Properties predicted by machine learning for real and hypothetical materials (not simulated directly).

Calculations on IrO₂ on top of Si (111), with interfacial Sc with ML-r²SCAN yield an interfacial energy of -4.9 J m⁻².